# Learned estimates of DFT results for materials that may not exist (not simulated directly)

ML-r2SCAN+rVV10 predicts that AlSn3Te4 (space group R-3m) has a predicted Eg of 0.00 eV.